Surrogate-model predictions

- polar orthorhombic hafnium oxide in Pca2_1, orthorhombic, W at the Hf position adjacent to Sc at the Hf position (W_Hf–Sc_Hf): ML-HSE06 binding energy (Sc_Hf^{0} + W_Hf^{2+} ⇌ (Sc_Hf–W_Hf)^{2+}, energy cost of separating the pair) 0.18 eV
- wurtzite GaN in P63mc, F on N's site next to Hf on Ga's site: ML-HSE06 binding energy (F_N^{0} + Hf_Ga^{+} ⇌ (F_N–Hf_Ga)^{+}, energy cost of separating the pair) 0.52 eV
- theta-alumina, Ta at the Al position adjacent to Na at the Al position (Ta_Al–Na_Al): ML-HSE06 binding energy (Fermi level at the conduction band minimum, energy cost of separating the pair) -0.01 eV
- 4H-silicon carbide in P6_3mc, hexagonal, Se at the Si position adjacent to Ge at the Si position (Se_Si–Ge_Si): estimated HSE06 binding energy (Ge_Si^{0} + Se_Si^{+} ⇌ (Ge_Si–Se_Si)^{+}, energy cost of separating the pair) -0.01 eV